Estimated by a model fitted to DFT

We ran ML-HSE06 on S on O's site next to Ta on Be's site in wurtzite BeO (remark: shallow levels aren't counted) and found that its E_C − ε(0/-1) is 2.16 eV.
We ran ML-estimated HSE06 on Sc occupying one Hf site and an extra O atom between lattice sites side by side in HfZrO4 [Pc] (an ordered alloy) (remark: shallow levels aren't counted) and found that its transition level below conduction band (+1/-1) is 4.35 eV.
We ran ML-HSE06 on N at a site normally held by O paired with a single Cu interstitial at nearest-neighbour distance in α-quartz SiO2 (remark: shallow levels aren't counted) and found that its 0/-2 level below the conduction band minimum is 0.8 eV.
We ran surrogate HSE06 on tungsten substituting for calcium beside an oxygen atom occupying a fluorine site in fluorite CaF2 (remark: shallow levels aren't counted) and found that its E_C − ε(+2/+1) is 7.13 eV.
When Sb on Al's site next to interstitial vanadium (V, which isn't a vacancy) in alpha-Al2O3 [R-3c] is calculated with ML-predicted HSE06 hybrid DFT (remark: shallow levels aren't counted), the trap depth E_c − E_t (4+/3+) is 4.89 eV.
When a pair made of a Cl dopant on an O site and a vanadium interstitial defect in β-Ga2O3 is calculated with ML-HSE (remark: shallow levels aren't counted), the (3+/4+) thermodynamic transition level below the conduction band edge is 2.53 eV.
We ran ML-estimated HSE06 on Zr on B's site next to interstitial K in h-BN [P63/mmc] (remark: shallow levels aren't counted) and found that its transition level below conduction band (+2/+1) is 3.06 eV.
We ran surrogate HSE06 on the As_O substitutional defect paired with a single W atom replacing Zr at nearest-neighbour distance in monoclinic ZrO2 (remark: shallow levels aren't counted) and found that its E_C − ε(+5/+4) is 3.52 eV.
We ran ML-HSE06 on one O atom in an interstitial position and the F_i defect side by side in diamond (C) (remark: shallow levels aren't counted) and found that its ε(-1/-3) measured down from the conduction band edge is 0.19 eV.
We ran estimated HSE06 on an extra Li atom between lattice sites paired with Sb occupying one Si site at nearest-neighbour distance in silicon (remark: shallow levels aren't counted) and found that its energy of the +2/0 transition below the conduction band bottom is 0.15 eV.
When one Ni atom in an interstitial position in the first coordination shell of the Cd_Zn substitutional defect in wurtzite ZnO is calculated with surrogate HSE06 (remark: shallow levels aren't counted), the charge transition level (+1/0) below the conduction band minimum is 0.29 eV.
When interstitial Na beside a Mn_i interstitial in cubic ZnTe is calculated with ML-HSE06 (remark: shallow levels aren't counted), the charge transition level (+2/+1) below the conduction band minimum is 1.03 eV.
We ran ML-HSE06 on the first-neighbour pair formed by the B-on-Ga substitution and one H atom in an interstitial position in zinc-blende GaSb (remark: shallow levels aren't counted) and found that its depth of the +1/-1 level below the CBM is 0.47 eV.
When a complex of Mg in place of one Si atom and a V_Si vacancy in zinc-blende SiGe [F-43m] (an ordered alloy) is calculated with ML-HSE06 (remark: shallow levels aren't counted), the transition level below conduction band (0/-1) is 0.75 eV.
We ran estimated HSE06 on the Sc_B-Co_i complex in cubic BAs [F-43m] (remark: shallow levels aren't counted) and found that its charge transition level (+1/0) below the conduction band minimum is 0.27 eV.
When a nearest-neighbor pair of niobium in place of one zinc atom and germanium at a gallium site in crystalline InGaZnO4, with Ga and Zn ordered in rows is calculated with estimated HSE06 (remark: shallow levels aren't counted), the +4/+3 transition level relative to the CBM (downward) is 1.08 eV.
When a single Y atom replacing Sr directly beside the F_i defect in tetragonal SrTiO3 [I4/mcm] is calculated with ML-HSE06 (remark: shallow levels aren't counted), the charge transition level (+2/+1) below the conduction band minimum is 2.94 eV.
When the Li_i-Mo_i complex in molybdenite (MoS2) [P63/mmc] is calculated with ML-estimated HSE06 (remark: shallow levels aren't counted), the transition level below conduction band (+3/+2) is 0.99 eV.
When the 1NN complex of the Si_N substitutional defect with substitutional P on the N site in β-Si3N4 is calculated with estimated HSE06 (remark: shallow levels aren't counted), the +2/+1 level below the conduction band minimum is 5.1 eV.
When a nearest-neighbor pair of interstitial Na and C at a Ga site in wurtzite GaN is calculated with surrogate HSE06 (remark: shallow levels aren't counted), the transition level below conduction band (+2/0) is 0.38 eV.
When a complex of a Ba atom occupying a Hf site and a Zn_Hf substitution in HfSiO4 [I41/amd] is calculated with ML-predicted HSE06 (remark: shallow levels aren't counted), the -2/-3 thermodynamic level below the CBM is 4.83 eV.
When the O monovacancy in the first coordination shell of a single Cu interstitial in ferroelectric orthorhombic HfO2 is calculated with ML-estimated HSE06 (remark: shallow levels aren't counted), the CBM-referenced depth of ε(+4/+3) is 4.46 eV.
We ran ML-predicted HSE06 on a single N interstitial and S occupying one O site side by side in cubic Sc2O3 [Ia-3] (remark: shallow levels aren't counted) and found that its ε(+3/+1) measured down from the conduction band edge is 3.74 eV.